Machine-learning estimates, not calculations

We ran ML-estimated r²SCAN+rVV10 on ScSe(100)/Na(110) and found that its W_sep is 0.49 J m⁻².